Output of a DFT surrogate for real and hypothetical materials (not calculations).

I4/mmm TiAl3(001) on Pm-3m HfRu(111) by ML-r2SCAN+rVV10 → contact potential 0.1 eV
Sr₂Nb₅O₉ (001) [P4/mmm] deposited on HfRu (110) [Pm3̄m] by ML-r2SCAN+rVV10 → contact potential -1.4 eV
Ni₃Si (110) [Pm3̄m] deposited on Fe (110) [Im3̄m] by ML-r2SCAN+rVV10 → contact potential -0.6 eV
Li (100) [Im3̄m] deposited on Cu₃Au (110) [Pm3̄m] by ML-r2SCAN+rVV10 → contact potential -1.6 eV
V (110) [Im3̄m] deposited on ThNi₂ (101̄1) [P6/mmm] by ML-r2SCAN+rVV10 → contact potential 1.6 eV
ZrIr₃ (100) [Pm3̄m] deposited on NbTe₂ (201̄) [C2/m] by ML-r2SCAN+rVV10 → contact potential 0.0 eV
Fm-3m Cu(110) on Fm-3m Cu(111) by ML-r2SCAN+rVV10 → contact potential -0.4 eV
SrNb₄O₆ (001) [P4/mmm] deposited on Tb (101̄0) [P6₃/mmc] by ML-r2SCAN+rVV10 → contact potential -0.3 eV
NbB₂ (0001) [P6/mmm] deposited on ErMg (100) [Pm3̄m] by ML-r2SCAN+rVV10 → contact potential 2.9 eV
BaAg₂ (011) [Imma] deposited on Cu (100) [Fm3̄m], lattice match 4 by ML-r2SCAN+rVV10 → contact potential -2.3 eV
Ru₇B₃ (101̄0) [P6₃mc] deposited on BaAg₅ (101̄0) [P6/mmm] by ML-r2SCAN+rVV10 → contact potential 1.2 eV
Fm-3m ErAs(100) on Fm-3m Au(110), fit 3 by ML-r2SCAN+rVV10 → contact potential -1.0 eV
Na (110) [Im3̄m] deposited on HfIr₃ (111) [Pm3̄m] by ML-r2SCAN+rVV10 → contact potential -2.1 eV
TiRu (100) [Pm3̄m] deposited on InTe (100) [Fm3̄m] by ML-r2SCAN+rVV10 → contact potential -0.4 eV
I41md NbAs(001) on P42/mnm MoO2(001) by ML-r2SCAN+rVV10 → contact potential -0.2 eV
YGa₂ (112̄0) [P6/mmm] deposited on Pd₃B (010) [Pnma] by ML-r2SCAN+rVV10 → contact potential -0.2 eV
Y₂C (0001) [R3̄m] deposited on TiGe₂ (010) [Fddd] by ML-r2SCAN+rVV10 → contact potential -0.6 eV
ZrTe₃ (001) [P2₁/m] deposited on SrGa₄ (112) [I4/mmm], lattice match 2 by ML-r2SCAN+rVV10 → contact potential 1.1 eV
Fm-3m Au(111) on C2/m Ti8Se3(001) by ML-r2SCAN+rVV10 → contact potential 1.6 eV
I41/amd Sn(100) on Fm-3m Au(111) by ML-r2SCAN+rVV10 → contact potential -1.1 eV
LaMg₃ (111) [Fm3̄m] deposited on Nb₃B₄ (101) [Immm], lattice match 3 by ML-r2SCAN+rVV10 → contact potential -1.1 eV
ZrTe₅ (010) [Cmcm] deposited on TiSi (110) [Pnma] by ML-r2SCAN+rVV10 → contact potential 0.4 eV
TaC (100) [Fm3̄m] deposited on Yb (100) [Fm3̄m] by ML-r2SCAN+rVV10 → contact potential 1.0 eV
Im-3m Li(111) on Fm-3m Cu(110) by ML-r2SCAN+rVV10 → contact potential -1.6 eV
R-3m HgIn(11-20) on Fm-3m TaC(100) by ML-r2SCAN+rVV10 → contact potential 0.5 eV
ScB₁₂ (111) [Fm3̄m] deposited on V₂AlC (101̄0) [P6₃/mmc] by ML-r2SCAN+rVV10 → contact potential 1.7 eV
Mg (0001) [P6₃/mmc] deposited on Cu₆Sn₅ (110) [C2/c] by ML-r2SCAN+rVV10 → contact potential -0.5 eV
TiAl₃ (112) [I4/mmm] deposited on Au (111) [Fm3̄m] by ML-r2SCAN+rVV10 → contact potential -1.0 eV
NiAl (110) [Pm3̄m] deposited on Ti₂AlN (0001) [P6₃/mmc] by ML-r2SCAN+rVV10 → contact potential 0.0 eV
Pnma Ni3B(010) on Pm-3m TmAu(110) by ML-r2SCAN+rVV10 → contact potential 1.2 eV
Fe₃Al₂Si₄ (010) [Cmcm] deposited on Pd (110) [Fm3̄m] by ML-r2SCAN+rVV10 → contact potential -0.7 eV
Al (100) [Fm3̄m] deposited on TiSb₂ (101) [I4/mcm] by ML-r2SCAN+rVV10 → contact potential 0.0 eV